Estimated by a model fitted to DFT

We ran ML-estimated r²SCAN+rVV10 on the fcc Cu (111)/hexagonal AgCoO$_2$ (0001) interface (remark: this method failed a lab check: work of separation) and found that its work of separation is 2.42 J/m².

When I4/mcm Cr5B3(112) on Cmc21 WP2(010) is calculated with ML-estimated r²SCAN+rVV10, the work of separation is 3.66 J/m².

When CuAu(101) on BeAl2O4(101) (olivine structure) is calculated with ML-estimated r²SCAN+rVV10 (remark: this method failed a lab check: a work of adhesion's change between two substrates), the work of separation is 1.1 J/m².

When R-3m PtTe(0001) on P4/mmm MnPd(110) is calculated with ML-estimated r²SCAN+rVV10, the work of separation is 1.64 J/m².

We ran ML-estimated r²SCAN+rVV10 on the rhombohedral Ba$_3$As$_2$O$_8$ (01$\bar{1}$2)/hexagonal SrP (10$\bar{1}$0) interface and found that its work of separation is 1.2 J/m².

We ran ML-estimated r²SCAN+rVV10 on Os(0001) on MgB2(10−11) (aluminium diboride structure) (remark: this method has passed no lab check, and failed one on pairs that react) and found that its work of separation is 3.83 J/m².

We ran ML-estimated r²SCAN+rVV10 on the tetragonal Nb$_4$N$_5$ (100)/orthorhombic PtSi (100) interface and found that its work of separation is 2.25 J/m².

When the face-centered cubic Ac (110)/full-Heusler Co$_2$FeAl (110) interface is calculated with ML-estimated r²SCAN+rVV10, the work of separation is 2.56 J/m².

When P4/nmm LaOF(101) on Fm-3m NaCl(110) is calculated with ML-estimated r²SCAN+rVV10, the work of separation is 0.47 J/m².

We ran ML-estimated r²SCAN+rVV10 on the inverse perovskite Ti$_3$AlN (110)/cubic TiPtGe (110) interface (remark: this method failed a lab check: work of separation) and found that its work of separation is 3.97 J/m².

We ran ML-estimated r²SCAN+rVV10 on the cubic La (111)/cubic YMg (110) interface and found that its work of separation is 1.72 J/m².

We ran ML-estimated r²SCAN+rVV10 on the hexagonal Ru$_7$B$_3$ (0001)/cubic Fe (110) interface and found that its work of separation is 4.99 J/m².